Machine-learning estimates (not simulated directly).

SiMgLaSe3 [Cmcm] was studied in ML-DFT-HSE06, where its predicted band gap equals 0.93 eV.
Within ML-DFT-HSE06, AcRb2ClF7 [P1] is found to have a predicted band gap of 3.48 eV.
Within ML-GW (G0W0 from r²SCAN), Na2CO3 [R-3] is found to have a predicted band gap of 8.10 eV.
Within ML-DFT-HSE06, Al4GaKO2N4 [I-4m2] is found to have a predicted band gap of 4.60 eV.
ScHgZn2O4 [P-3m1] was studied in ML-GW (G0W0 from r²SCAN), where its predicted band gap equals 2.21 eV.
Cr2AlAgO8 [P-3] was studied in ML-DFT-HSE06, where its predicted band gap equals 3.07 eV.
Hg3DyI3 [P4mm] was studied in ML-DFT-HSE06 (remark: 4f levels left out), where its predicted band gap equals 0.71 eV.
ScLaO3 [Pnma] was studied in ML-HSEsol, where its predicted band gap equals 5.98 eV.
BeZn3S4 [P-43m] was studied in ML-GW (G0W0 from r²SCAN), where its predicted band gap equals 4.50 eV.
C4H8ClO [P2_1/c] was studied in ML-DFT-HSE06, where its predicted band gap equals 6.90 eV.
AgCs [P2_13] was studied in ML-GW (G0W0 from r²SCAN), where its predicted band gap equals 1.84 eV.
Within ML-GW (G0W0 from r²SCAN), Bi3YLa4Te3O10 [P2_1] is found to have a predicted band gap of 1.24 eV.
Within ML-DFT-HSE06, Li2VFeO6 [Pnn2] is found to have a predicted band gap of 2.24 eV.
Sr4LaHfMn2Te11 [P1] was studied in ML-DFT-HSE06, where its predicted band gap equals 0.00 eV.
Within ML-G0W0 with spin-orbit coupling, K4HfNbB2SbO12 [Pmn21] is found to have a predicted band gap of 5.51 eV.
GaSiO3 [I4_1/a] was studied in ML-DFT-HSE06, where its predicted band gap equals 4.63 eV.